Rough figures, taken from calculations and perturbed at random

Within approximate HSE06, Al at a Zn site paired with an O vacancy in InGaZnO4 [P2/m] (an ordered alloy) is found to have an energy gain upon Al_Zn(+1) + v_O(0) → Al_Zn–v_O(+1) of -0.62 eV.

Within approximate r2SCAN, diffusing Mn interstitials, q = +3 in polar orthorhombic HfO2 (unpaired electrons: 4) (remark: r2SCAN's barrier changed by +0.44 eV from the smaller supercell to the larger, so it may not be converged in the cell's size) is found to have an energy barrier for diffusion (excluding formation) (along [0 0 1]) of 2.57 eV.

A vacancy of Ga next to interstitial H in wurtzite GaN was studied in approximate HSE06, where its binding energy with pair and constituents neutral equals 5.24 eV.

A nearest-neighbor pair of a V_Ga vacancy and a Si_Ga substitution in beta-Ga2O3 was studied in approximate HSE06 (remark: Si_Ga–v_Ga can rearrange into a lower defect; the host may rearrange around v_Ga(-2); v_Ga can rearrange into a lower defect), where its binding energy (Fermi level at mid-gap) equals 1.18 eV.

Within approximate HSE06, a nearest-neighbor pair of a Zn atom occupying an In site and W on the In site in bixbyite In2O3 is found to have a binding energy at E_F = the conduction band's bottom of 1.12 eV.

Sn on Si's site next to interstitial F in alpha-quartz SiO2 [P3221] was studied in approximate HSE06 (remark: Sn_Si–F_i can rearrange into a lower defect; F_i can rearrange into a lower defect), where its neutral complex dissociation energy equals 0.34 eV.

The As_Si-Si_i complex in diamond cubic Si [Fd-3m] was studied in approximate HSE06, where its +3/+1 charge-state transition energy above the VBM equals 0.35 eV.

Diffusing Sb interstitials with charge +1 in CdTe [F-43m] (zinc-blende) was studied in approximate r2SCAN (remark: The search reached its limit of time before it had tried every likely hop, so a lower path is likelier than usual), where its hopping barrier for long-range diffusion (in all three dimensions) equals 0.53 eV.

A complex of Y on the Ge site and interstitial H in quartz-type GeO2 was studied in approximate HSE06 (remark: the host may rearrange around Y_Ge–H_i(+2)), where its position of the +2/+1 level above the VBM equals 1.06 eV.

Ca substituting for Al in the first coordination shell of Ti on the Al sublattice in α-Al2O3 was studied in approximate HSE06, where its binding energy evaluated at the valence band's top equals -0.26 eV.

A silicon vacancy in zinc-blende SiGe [F-43m] (an ordered alloy) was studied in approximate HSE06, where its -1/-2 level relative to the VBM equals 0.93 eV.

Within approximate HSE06, the B_C-B_Si complex in 3C-SiC [F-43m] is found to have a charge-conserving binding energy for B_C(-1) + B_Si(-1) → B_C–B_Si(-2) of 0.03 eV.